Estimates from a network trained on simulations for possibly hypothetical materials:

- monolayer WSSe (S side down) on Ag(111): ML-r2SCAN+rVV10 unrelaxed work of separation W_sep 0.65 J/m2
- Sn(101)/1L PtTe2: ML-r2SCAN+rVV10 unrelaxed work of separation W_sep 0.53 J/m2
- Mg(0001)/1L arsenene: ML-r2SCAN+rVV10 unrelaxed work of separation W_sep 0.47 J/m2
- monolayer WSi2N4 on Cr(110): ML-r2SCAN+rVV10 unrelaxed work of separation W_sep 0.98 J/m2
- Ir(111)/1L SnS: ML-r2SCAN+rVV10 unrelaxed work of separation W_sep 1.86 J/m2
- PtTe/1L MoS2: ML-r2SCAN+rVV10 unrelaxed work of separation W_sep 0.33 J/m2
- PtTe/1L MoSi2N4: ML-r2SCAN+rVV10 unrelaxed work of separation W_sep 0.30 J/m2
- monolayer MoSSe (S side down) on TiTe2: ML-r2SCAN+rVV10 unrelaxed work of separation W_sep 0.28 J/m2
- Pb(110)/1L Sb2Te3: ML-r2SCAN+rVV10 unrelaxed work of separation W_sep 0.47 J/m2
- monolayer PdSe2 on Ni(111): ML-r2SCAN+rVV10 unrelaxed work of separation W_sep 2.60 J/m2
- monolayer PtSe2 on Al(110): ML-r2SCAN+rVV10 unrelaxed work of separation W_sep 0.85 J/m2
- Ir(100)/1L PdS2: ML-r2SCAN+rVV10 unrelaxed work of separation W_sep 2.69 J/m2
- NiSi2(110)/1L Bi2Se3: ML-r2SCAN+rVV10 unrelaxed work of separation W_sep 0.42 J/m2
- monolayer ZrS2 on Ga(010): ML-r2SCAN+rVV10 unrelaxed work of separation W_sep 0.86 J/m2
- Os(0001)/1L MoSi2N4: ML-r2SCAN+rVV10 unrelaxed work of separation W_sep 0.45 J/m2
- Ti2CCl2/1L phosphorene: ML-r2SCAN+rVV10 unrelaxed work of separation W_sep 0.26 J/m2